nickel (Ni), strontium dissolved at low concentration; ML-r2SCAN; heat of solution from its element: 3.68 eV
Zn4O2NF (space group Cmcm), (100) surface; ML-r2SCAN; ionization potential: 5.53 eV
Nb2AlC on InGaAs2(001); ML-r2SCAN with HSE06 band edges (remark: this method failed a lab check); electron barrier: -0.22 eV
SnPd$_{2}$Ca$_{2}$ (space group C2/c, #15); ML-r2SCAN+rVV10; energy of formation: -0.81 eV per atom
orthorhombic RuAs$_{2}$(010) on top of cubic BaF$_{2}$(111); ML-r2SCAN+rVV10 (remark: this method failed a lab check); work of separation: 0.39 J/m²
NiScSb (space group P6$_{3}$/mmc, #194); ML-r2SCAN; shear modulus: 48.1 GPa
Ca$_{3}$Sb$_{6}$O$_{13}$ (100) surface (space group I4$_{1}$/acd, #142), from the bulk band edges; ML-r2SCAN; ionization potential: 5.31 eV
TiCaGe$_{3}$O$_{9}$ (space group P$\bar{6}$c2, #188); ML-r2SCAN (remark: without LO-TO splitting); top optical phonon: 922 cm⁻¹